Q: What does ML-r2SCAN give for ordered Sn2Sb0.5As2.5 in I4/mmm?
A: The formation energy from the elements is 0.0 eV atom⁻¹.